Estimates, from a fitted model

compound | ML-estimated Debye temperature [K]
ZnInAgS3 (zinc indium silver sulfide), 238
LaCo2B2C, 492
intermetallic Ba0.61Sr0.39Pb3, 128
Bi25AlS39, 190
Ti4Zn20Te, 318
Y2Mn3Si4.2Pt0.8, 419
intermetallic TaIr2Sn2, 224
BeSiP2, 657
intermetallic NbGa6Pd6, 294
intermetallic Al2Cd5 (R-3m, rhombohedral), 213
Al3Sb14 (aluminum antimonide) (Fddd, orthorhombic), 209
Y2Zn3O6 (yttrium zinc oxide), 441
intermetallic ZrSnPt, 321
intermetallic NdRu2In2, 229
AlV5Ge2 (aluminum vanadium germanide), 485
SnAs2 (tin arsenide), 241
LaPtAs3, 277
LaNi4As12 (lanthanum nickel arsenide), 351
Nd5As6Pt2, 256
intermetallic Tb4NiGa12, 330
Na5Si2 (sodium silicide), 297
intermetallic RuPd2Pb2, 169
AgCuAsO4, 295
intermetallic V0.14Ru1.86, 513